{"compound": "rhombohedral Mn₂AlCr₃O₈", "space_group": "R3̄m, no. 166", "method": "ML-r2SCAN+U shifted to the HSE06 gap", "ideal PCE at 0.5 μm absorber thickness (direct transitions only) [%]": 0.1}
{"compound": "orthorhombic Na₄TlCl₅", "space_group": "Immm, no. 71", "method": "ML-r2SCAN+rVV10 shifted to the HSE06 gap", "ideal PCE at 0.5 μm absorber thickness (direct transitions only) [%]": 0.0}